an ML model of a dielectric-dependent hybrid + spin-orbit coupling gives the PbTiO3–BiAl0.5Y0.5O3 heterointerface, strained to CaZrO3 (001) (remark: this method failed a lab check) an electron barrier from the first layer into the second of 0.7 eV.
an ML model of a dielectric-dependent hybrid + spin-orbit coupling gives the CaZrO3–Ba0.5Sr0.5Zr0.5Sn0.5O3 heterointerface, strained to Ca0.5Pb0.5HfO3 (001) (remark: this method failed a lab check) an electron barrier from the first layer into the second of 0.4 eV.
an ML model of a dielectric-dependent hybrid + spin-orbit coupling gives the β-Ga2O3–β-(Al0.125Ga0.875)2O3 heterointerface, strained to β-Al0.5In0.25Ga1.25O3 (001) (remark: this method failed a lab check) an electron barrier from the first layer into the second of 0.2 eV.
an ML model of a dielectric-dependent hybrid + spin-orbit coupling gives the LaAl0.75Y0.25O3–Ba0.5Sr0.5GeO3 heterointerface, strained to KTa0.5Sb0.5O3 (001) (remark: this method failed a lab check) an electron barrier from the first layer into the second of -4.0 eV.
an ML model of a dielectric-dependent hybrid + spin-orbit coupling predicts that the PbZrO3–KTa0.5Sb0.5O3 heterointerface, strained to BiScO3 (001) (remark: this method failed a lab check) has an electron barrier from the first layer into the second of 0.1 eV.
an ML model of a dielectric-dependent hybrid + spin-orbit coupling gives the β-(Al0.75Ga0.25)2O3–β-(Al0.375Ga0.625)2O3 heterointerface, strained to β-Ga2O3 (001) (remark: this method failed a lab check) an electron barrier from the first layer into the second of -0.6 eV.
an ML model of a dielectric-dependent hybrid + spin-orbit coupling gives the BaZr0.5Sn0.5O3–LaScO3 heterointerface, strained to LaYO3 (001) (remark: this method failed a lab check) an electron barrier from the first layer into the second of 0.1 eV.
an ML model of a dielectric-dependent hybrid + spin-orbit coupling predicts that La0.5Bi0.5Al0.75Sc0.25O3/NaSbO3 on SrTiO3(001) (remark: this method failed a lab check) has an electron barrier from the first layer into the second of -2.0 eV.
an ML model of a dielectric-dependent hybrid + spin-orbit coupling predicts that the AgNbO3–La0.5Y0.5Al0.5Sc0.5O3 heterointerface, strained to PbZr0.25Sn0.75O3 (001) (remark: this method failed a lab check) has an electron barrier from the first layer into the second of 3.1 eV.
an ML model of a dielectric-dependent hybrid + spin-orbit coupling predicts that the β-(In0.125Ga0.875)2O3–β-AlGaO3 heterointerface, strained to β-Al0.25Ga1.75O3 (−201) (remark: this method failed a lab check) has an electron barrier from the first layer into the second of 0.9 eV.
an ML model of a dielectric-dependent hybrid + spin-orbit coupling gives the β-Al1.25In0.25Ga0.5O3–β-(In0.125Ga0.875)2O3 heterointerface, strained to β-Al1.5In0.5O3 (−201) (remark: this method failed a lab check) an electron barrier from the first layer into the second of -0.8 eV.
an ML model of a dielectric-dependent hybrid + spin-orbit coupling predicts that the β-Al0.75In0.5Ga0.75O3–β-(Al0.75In0.25)2O3 heterointerface, strained to β-Al1.25Ga0.75O3 (−201) (remark: this method failed a lab check) has an electron barrier from the first layer into the second of 0.9 eV.
an ML model of a dielectric-dependent hybrid + spin-orbit coupling gives LaGa0.5Y0.5O3/NaNbO3 on LaInO3(001) (remark: this method failed a lab check) an electron barrier from the first layer into the second of -3.4 eV.
an ML model of a dielectric-dependent hybrid + spin-orbit coupling predicts that PbZr0.75Ti0.25O3/SrZrO3 on BiScO3(001) (remark: this method failed a lab check) has an electron barrier from the first layer into the second of 1.3 eV.
an ML model of a dielectric-dependent hybrid + spin-orbit coupling gives the NaNb0.25Sb0.75O3–CaZrO3 heterointerface, strained to Sr0.5Pb0.5Zr0.5Ti0.5O3 (001) (remark: this method failed a lab check) an electron barrier from the first layer into the second of 2.6 eV.
an ML model of a dielectric-dependent hybrid + spin-orbit coupling predicts that LaGaO3/Ba0.5Sr0.5TiO3 on SrTiO3(001) (remark: this method failed a lab check) has an electron barrier from the first layer into the second of -2.1 eV.
an ML model of a dielectric-dependent hybrid + spin-orbit coupling predicts that the BiIn0.75Lu0.25O3–YScO3 heterointerface, strained to KNbO3 (001) (remark: this method failed a lab check) has an electron barrier from the first layer into the second of 2.1 eV.
an ML model of a dielectric-dependent hybrid + spin-orbit coupling predicts that AgNbO3/PbTiO3 on LaAl0.25Sc0.75O3(001) (remark: this method failed a lab check) has an electron barrier from the first layer into the second of 0.5 eV.
an ML model of a dielectric-dependent hybrid + spin-orbit coupling gives Sr0.5Pb0.5Hf0.75Sn0.25O3/Ca0.5Pb0.5ZrO3 on SrSnO3(001) (remark: this method failed a lab check) an electron barrier from the first layer into the second of 0.4 eV.
an ML model of a dielectric-dependent hybrid + spin-orbit coupling gives AgNbO3/Y0.5Bi0.5Al0.25Sc0.75O3 on Sr0.5Ca0.5TiO3(001) (remark: this method failed a lab check) an electron barrier from the first layer into the second of 2.1 eV.
an ML model of a dielectric-dependent hybrid + spin-orbit coupling gives the NaSbO3–LaAlO3 heterointerface, strained to BiAlO3 (001) (remark: this method failed a lab check) an electron barrier from the first layer into the second of 2.6 eV.
an ML model of a dielectric-dependent hybrid + spin-orbit coupling predicts that the La0.5Y0.5ScO3–BaTiO3 heterointerface, strained to SrTiO3 (001) (remark: this method failed a lab check) has an electron barrier from the first layer into the second of -3.0 eV.
an ML model of a dielectric-dependent hybrid + spin-orbit coupling gives Sr0.5Ca0.5SnO3/NaTa0.5Sb0.5O3 on NdScO3(001) (remark: this method failed a lab check) an electron barrier from the first layer into the second of 0.4 eV.
an ML model of a dielectric-dependent hybrid + spin-orbit coupling gives the β-Al0.5In0.5GaO3–β-Al0.75In0.25GaO3 heterointerface, strained to β-AlGaO3 (−201) (remark: this method failed a lab check) an electron barrier from the first layer into the second of 0.5 eV.
an ML model of a dielectric-dependent hybrid + spin-orbit coupling gives the β-Al0.75In0.25GaO3–β-(Al0.75Ga0.25)2O3 heterointerface, strained to β-AlIn0.25Ga0.75O3 (001) (remark: this method failed a lab check) an electron barrier from the first layer into the second of 0.9 eV.
an ML model of a dielectric-dependent hybrid + spin-orbit coupling predicts that the LaLuO3–SrSnO3 heterointerface, strained to SrTiO3 (001) (remark: this method failed a lab check) has an electron barrier from the first layer into the second of -3.2 eV.
an ML model of a dielectric-dependent hybrid + spin-orbit coupling predicts that the β-AlGaO3–β-(Al0.75In0.25)2O3 heterointerface, strained to β-Al0.25Ga1.75O3 (001) (remark: this method failed a lab check) has an electron barrier from the first layer into the second of -0.1 eV.
an ML model of a dielectric-dependent hybrid + spin-orbit coupling predicts that K0.5Ag0.5Nb0.75Sb0.25O3/KTaO3 on BaZr0.75Sn0.25O3(001) (remark: this method failed a lab check) has an electron barrier from the first layer into the second of 0.5 eV.
an ML model of a dielectric-dependent hybrid + spin-orbit coupling predicts that La0.5Y0.5ScO3/Sr0.5Pb0.5HfO3 on SrTiO3(001) (remark: this method failed a lab check) has an electron barrier from the first layer into the second of -1.8 eV.
an ML model of a dielectric-dependent hybrid + spin-orbit coupling gives K0.5Na0.5TaO3/YGaO3 on PbZrO3(001) (remark: this method failed a lab check) an electron barrier from the first layer into the second of 1.3 eV.
an ML model of a dielectric-dependent hybrid + spin-orbit coupling gives β-Al1.25In0.5Ga0.25O3/β-Al0.25In0.25Ga1.5O3 on β-Al0.5In0.5GaO3(−201) (remark: this method failed a lab check) an electron barrier from the first layer into the second of -0.6 eV.
an ML model of a dielectric-dependent hybrid + spin-orbit coupling gives KNb0.75Sb0.25O3/Ba0.5Pb0.5Hf0.75Ti0.25O3 on Ba0.5Pb0.5Zr0.5Ge0.5O3(001) (remark: this method failed a lab check) an electron barrier from the first layer into the second of 1.2 eV.